# Neural-network predictions

Q: What does ML-DFT (r2SCAN) give for a (110)-oriented surface of magnesium iron nickel germanide Mg$_3$Fe$_2$Ni$_2$Ge (space group Pbam)?
A: The γ$_{surf}$ is 1.35 J/m².

Q: What does ML-DFT (r2SCAN) give for a (110)-oriented surface of molybdenum iron phosphide MoFeP$_2$ (space group Fm$\bar{3}$m)?
A: The work function Φ is 4.70 eV.

Task: estimate the ML-DFT (r2SCAN) result for TbNiZn intermetallic (space group Pnma).
Answer: E$_f$ -0.45 eV/atom

Task: estimate the ML-r2SCAN+rVV10 with HSE06 band edges result for ZrO$_2$(101) (P4$_2$/nmc) on top of MgF$_2$(100) (P4$_2$/mnm).
Answer: ΔE$_v$ (ZrO$_2$ relative to MgF$_2$) 2.81 eV

Q: What does ML-r2SCAN+rVV10 give for amorphous Co45B30Sr13Al12 oxynitride with 25% N (remark: a learned potential made the glass)?
A: The dens. is 3.97 g cm⁻³.

Q: What does ML-DFT (r2SCAN) give for a dilute Co impurity in Cu (space group Fm$\bar{3}$m)?
A: The enthalpy of dissolution of the solute from its elemental form is 0.53 eV.

Q: What does ML-HSEsol give for the yttrium tantalum oxide YTaO$_4$ (space group P2$_1$)?
A: The static relative permittivity is 25.4.

Q: What does ML-DFT (r2SCAN) give for a (001)-oriented surface of silver palladium fluoride AgPd$_2$F$_5$ (space group C2/m) (from the bulk band edges)?
A: The ionization potential is 6.24 eV.

Task: estimate the ML model of a dielectric-dependent hybrid + spin-orbit coupling result for the BaZr$_x$Hf$_{1-x}$O$_3$ (x = 0.75)/PbSnO$_3$ interface, pseudomorphic on KTaO$_3$(001) (remark: this method failed a lab check).
Answer: ΔE$_v$ (BaZr$_{0.75}$Hf$_{0.25}$O$_3$ relative to PbSnO$_3$) -0.79 eV

Q: What does ML-r2SCAN+rVV10 give for a-Si$_{30.1}$Y$_{2.9}$Ba$_{3.3}$O$_{55.4}$N$_{8.3}$ (remark: a learned potential made the glass)?
A: The dens. is 2.98 g cm⁻³.

Q: What does ML-DFT (r2SCAN) give for Pt$_{12}$Ag$_4$Mg$_{16}$Y$_{15}$Ba$_5$ (space group P$\bar{3}$m1)?
A: The estimated band gap is 0.00 eV.

Task: estimate the ML-hybrid DFT (HSE06) result for RuRbTeO$_6$ (space group P312).
Answer: estimated band gap 2.36 eV

Task: estimate the ML-r2SCAN+rVV10 result for TiAl(101) (P4/mmm) on CuGaS$_2$(101) (I$\bar{4}$2d) (remark: this method failed a lab check).
Answer: work of separation 1.97 J/m²

Task: estimate the ML-r2SCAN and r2SCAN+rVV10 result for the bismuth aluminum tungsten oxide BiAlWO$_6$ (space group Pna2$_1$).
Answer: static relative permittivity 36.8

Q: What does ML-DFT (r2SCAN) give for NaAg8Al4 (space group I4/mmm)?
A: The incompressibility is 89 GPa.

Task: estimate the ML-DFT (r2SCAN) result for crystalline WZrC$_2$ on top of Al$_2$O$_3$ (remark: a learned potential made the glass).
Answer: unrelaxed work of separation 1.44 J/m²

Q: What does ML-r2SCAN+rVV10 with HSE06 band edges give for Yb on La's site in La7GaAs8 (space group F-43m) (remark: further charges may be stable)?
A: The transition level ε(0/+) measured from the VBM is 0.10 eV.

Task: estimate the ML-r2SCAN+rVV10 with HSE06 band edges result for a Hf vacancy (VHf) in copper hafnium sulfide Cu$_2$HfS$_3$ (space group P2$_1$/m) (at the allowed chemical potentials that minimize its formation energy) (remark: further charges may be stable).
Answer: defect formation energy E^f for a mid-gap Fermi level 1.76 eV

Task: estimate the ML-DFT (r2SCAN) result for (Ba,Ra)O$_x$-inserted amorphous SiO$_2$/HfO$_2$ (inserted cations: 50% Ba, 50% Ra) (remark: a learned potential made the glass; this method failed a lab check; the HfO2 is largely crystalline).
Answer: V$_{th}$ shift -1.271 V

Task: estimate the ML-hybrid DFT (HSE06) result for a Ru-on-Th substitution (RuTh) in ThNI (space group P4/nmm) (remark: further charges may be stable).
Answer: transition level ε(0/+) measured from the VBM 0.70 eV

Task: estimate the ML-r2SCAN+rVV10 with HSE06 band edges result for Te(10$\bar{1}$0) (P3$_1$21) on top of Na$_3$OCl(110) (Pm$\bar{3}$m), coincidence cell 2.
Answer: ΔE$_v$ (Te relative to Na$_3$OCl) 1.13 eV

Task: estimate the ML-r2SCAN+rVV10 result for a-Ti$_{16.2}$Si$_{15.2}$Ga$_{2.4}$O$_{66.3}$ (remark: a learned potential made the glass).
Answer: dens. 3.02 g cm⁻³

Task: estimate the ML-r2SCAN+rVV10 result for MgAg$_2$GeS$_4$ (space group I$\bar{4}$).
Answer: mean κ$_{lat}$ at 300 K with no phonon–isotope scattering (r2SCAN phonon BTE) 0.61 W m-1 K-1

Task: estimate the ML-hybrid DFT (HSE06) result for Ag on Ga's site in AgGaTe2 (space group Pna21) (remark: further charges may be stable).
Answer: transition level ε(-/0) measured from the VBM 0.09 eV